Crystal & Theory & Remark & Work of separation [J/m²] \\
\hline
F-43m ScAuSn(110) on P4/nmm Bi2OS2(001), fit 2 & ML-r²SCAN+rVV10 & this method failed a lab check & 1.1 \\
Cmcm CaAg(111) on P3121 AlAsO4(01-12) & ML-r²SCAN+rVV10 & this method failed a lab check & 2.4 \\
Ag$_{2}$O$_{3}$ (010) deposited on tetragonal ZrO$_{2}$ (001) & ML-r²SCAN+rVV10 & this method failed a lab check & 1.7 \\
RuAs$_{2}$ (010) deposited on ScS (100) & ML-r²SCAN+rVV10 & this method failed a lab check & 1.3 \\
I-42d AgAlTe2(110) on F-43m CuBr(110) & ML-r²SCAN+rVV10 & this method failed a lab check & 0.6 \\
TlI (010) deposited on ScAl$_{3}$N$_{4}$ (010) [wurtzite (11-20)] & ML-r²SCAN+rVV10 & this method failed a lab check & 0.6 \\
MgWO$_{4}$ (110) deposited on SiGe (110) & ML-r²SCAN+rVV10 & this method failed a lab check & 1.0 \\
TiW (110) [bcc (110)] deposited on TaNi$_{2}$ (110) & ML-r²SCAN+rVV10 & this method failed a lab check & 5.2 \\
Os (0001) deposited on orthorhombic TiO$_{2}$ (210) & ML-r²SCAN+rVV10 & this method failed a lab check & 1.7 \\
Tl (0001) deposited on Bi$_{2}$Ti$_{4}$O$_{11}$ (100) & ML-r²SCAN+rVV10 & this method failed a lab check & 0.4 \\
P21/m ZrTe3(001) on Fm-3m MgS(100) & ML-r²SCAN+rVV10 & this method failed a lab check & 0.3 \\
Ti (0001) deposited on Ru$_{7}$B$_{3}$ (0001) & ML-r²SCAN+rVV10 & this method failed a lab check & 6.3 \\